Estimated by a model fitted to DFT

SrPd5 (11-21) [P6/mmm]/Mg2SiO4 (010) [Pnma] was studied in surrogate r²SCAN+rVV10 (remark: this method failed a lab check: work of separation), where its work of separation equals 1.47 J/m².

Within surrogate r²SCAN+rVV10, Fm-3m ScSe(100) on Pnma Ru2Si(001) is found to have a work of separation of 2.56 J/m².

Within surrogate r²SCAN+rVV10, PdGe (101) [Pnma]/Co2B (110) [I4/mcm] is found to have a work of separation of 4.21 J/m².

PdCu3 (100) [Pm-3m]/Ba4Sb2O (001) [I4/mmm] was studied in surrogate r²SCAN+rVV10 (remark: this method failed a lab check: work of separation), where its work of separation equals 1.54 J/m².

Within surrogate r²SCAN+rVV10, Rb2PtS2 (011) [Immm]/TiO2 (100) [P4_2/mnm] is found to have a work of separation of 0.52 J/m².

CaWO4 (101) [I4_1/a]/YCuS2 (100) [Pnma] was studied in surrogate r²SCAN+rVV10, where its work of separation equals 0.68 J/m².

P-6m2 WC(10-10) on R-3 CaPdF6(11-20) was studied in surrogate r²SCAN+rVV10 (remark: this method failed a lab check: work of separation), where its work of separation equals 1.26 J/m².

Within surrogate r²SCAN+rVV10, ScS (100) [Fm-3m]/HfRu (110) [Pm-3m] is found to have a work of separation of 1.96 J/m².

P63/mmc Ti2AlN(0001) on Pmmn Cu3Ge(100) was studied in surrogate r²SCAN+rVV10, where its work of separation equals 4.09 J/m².

Pt(001) on YB-ended YB2(11−21) (aluminium diboride structure) was studied in surrogate r²SCAN+rVV10 (remark: this method has passed no lab check, and failed one on pairs that react), where its work of separation equals 4.65 J/m².

Within surrogate r²SCAN+rVV10, CuAl (001) [C2/m]/Cs (100) [Im-3m] is found to have a work of separation of 1.1 J/m².

Within surrogate r²SCAN+rVV10, NbN (10-11) [P-6m2]/Fe (110) [Im-3m] is found to have a work of separation of 3.95 J/m².

Within surrogate r²SCAN+rVV10, Li (110) [Im-3m]/BeTe (110) [F-43m] (remark: this method failed a lab check: work of separation) is found to have a work of separation of 0.88 J/m².

SrSn (001) [Cmcm]/TiSe2 (0001) [P-3m1] was studied in surrogate r²SCAN+rVV10, where its work of separation equals 0.95 J/m².

P63/mmc PtSb(10-11) on R3m NiS(11-20) was studied in surrogate r²SCAN+rVV10, where its work of separation equals 1.35 J/m².

Within surrogate r²SCAN+rVV10, P42/mnm Ti2N(210) on Fm-3m DyH2(111) is found to have a work of separation of 1.96 J/m².

Within surrogate r²SCAN+rVV10, Ni2B (101) [I4/mcm]/AlGaN2 (110) [Pmc2_1] [wurtzite (10-10)] (remark: this method failed a lab check: work of separation) is found to have a work of separation of 2.65 J/m².

Within surrogate r²SCAN+rVV10, Ta5B6 (010) [Cmmm]/BaTiF6 (10-10) [R-3m] (remark: this method failed a lab check: work of separation) is found to have a work of separation of 0.63 J/m².

Fm-3m Au(100) on Fm-3m LiI(110) was studied in surrogate r²SCAN+rVV10 (remark: this method failed a lab check: work of separation), where its work of separation equals 0.62 J/m².

P213 CoSi(110) on P-6m2 MoP(10-11) was studied in surrogate r²SCAN+rVV10, where its work of separation equals 3.37 J/m².

Within surrogate r²SCAN+rVV10, LaCu2 (0001) [P6/mmm]/LuNbO4 (010) [C2/c] (remark: this method failed a lab check: work of separation) is found to have a work of separation of 1.2 J/m².

CsHgF3 (100) [Pm-3m]/Ca3PN (100) [Pm-3m] was studied in surrogate r²SCAN+rVV10, where its work of separation equals 3.38 J/m².

Li3PO4 (101) [Pnma]/Al2O3 (100) [C2/m] was studied in surrogate r²SCAN+rVV10, where its work of separation equals 0.87 J/m².

Mo2B (101) [I4/mcm]/La (0001) [P6_3/mmc] was studied in surrogate r²SCAN+rVV10, where its work of separation equals 3.29 J/m².